Rough figures, taken from calculations and perturbed at random

{"compound": "m-HfO2", "system": "sulfur incorporated on the oxygen sublattice neighboring scandium incorporated on the hafnium sublattice", "method": "approximate HSE", "remark": "a level of S_O–Sc_Hf may be missing", "E_CBM - E(3+/1+) [eV]": 3.81}